| Formula | Functional | Electron Schottky barrier [eV] |
|---|---|---|
| film of Cu3Au(111) on rock salt-structured BaO(110) | ML-r2SCAN+rVV10 with HSE06 band edges | 1.1 |
| film of Bi(0001) on sinoite-structured Si2N2O(110) | ML-r2SCAN+rVV10 with HSE06 band edges | 4.2 |
| film of Mo(110) on X1 oxyorthosilicate-structured La2SiO5(100) | ML-r2SCAN+rVV10 with HSE06 band edges | 2.1 |
| film of Pt3Sn(111) on Hf-terminated orthorhombic perovskite-structured SrHfO3(101) | ML-r2SCAN+rVV10 with HSE06 band edges | 3.2 |